A fitted model's guesses for materials that may not exist.

Calculations on Sc₂HfO₅ (Pnma) with ML-r2SCAN yield a valence-band density-of-states effective mass of 2.98 m_0.

Calculations on ThHSI (R3m) with ML-r2SCAN+rVV10 yield a valence-band density-of-states effective mass of 4.6 m_0.

Calculations on NbCu₇Hg₇S₈I₁₀ (I-4) with ML-r2SCAN yield a valence-band density-of-states effective mass of 5.5 m_0.

Calculations on Ce2Zr2O7 (Fd-3m) with ML-r2SCAN+U yield a valence-band density-of-states effective mass of 21.4 m_0.

Calculations on C18H32N8O2 (P-1) with ML-r2SCAN+rVV10 yield a valence-band density-of-states effective mass of 8.1 m_0.

With ML-r2SCAN+rVV10, we obtain for C₈H₁₄O₅ (P2₁) a valence-band density-of-states effective mass of 9.9 m_0.

With ML-r2SCAN, we obtain for CdO₂C₂ (Pnnm) a valence-band density-of-states effective mass of 2.31 m_0.

With ML-r2SCAN+rVV10, we obtain for Fe₉H₁₆N₂O₇Se (P2₁) a valence-band density-of-states effective mass of 14.5 m_0.